Neural-network predictions for materials that may not exist (not first-principles results)

BiScSe3 (R3m), Br on Se's site
functional: ML-r2SCAN+rVV10 with HSE06 band edges
remark: further charges may be stable
acceptor ionization energy (0/−1): 1.55 eV